Values estimated by a neural network.

Calculations on hafnium vanadium oxide (Hf2V2O9) (Cmce, orthorhombic) with ML-r2SCAN yield a modulus of elasticity in shear of 50 GPa.